Within ML-hybrid DFT (HSE06), RuIrTaSe₆ [#62] is found to have an estimated energy band gap of 0.90 eV.
Within ML-hybrid DFT (HSE06), PbSe(BO3)2 [Cmce] is found to have an estimated energy band gap of 5.07 eV.
BaCrSeO6 [C2] was studied in ML-hybrid DFT (HSE06), where its estimated energy band gap equals 2.85 eV.
Sr₁₂Gd₆SiO₅ [#26] was studied in ML-hybrid DFT (HSE06), where its estimated energy band gap equals 0.00 eV.
Within ML-hybrid DFT (HSE06), InVSn₂ [#194] is found to have an estimated energy band gap of 0.00 eV.
Within ML-DD-r2SCANH, Ba₂TiS₄ [#62] is found to have an estimated energy band gap of 3.58 eV.
ZnYAuSeS₂ [#63] was studied in ML-hybrid DFT (HSE06), where its estimated energy band gap equals 2.19 eV.
Within ML-hybrid DFT (HSE06), In₅GaF₈ [#8] is found to have an estimated energy band gap of 2.43 eV.
Within ML-GW (G₀W₀@r2SCAN), Li3Mg7Ge3Sb3As4 [Amm2] is found to have an estimated energy band gap of 0.86 eV.
HgBeTe₂ [#115] was studied in ML-hybrid DFT (HSE06), where its estimated energy band gap equals 1.40 eV.
Within ML-hybrid DFT (HSE06), PbCaWF₇ [#14] is found to have an estimated energy band gap of 2.96 eV.
Within ML-DD-r2SCANH with spin-orbit coupling, ditantalum pentoxide [#5] is found to have an estimated energy band gap of 4.57 eV.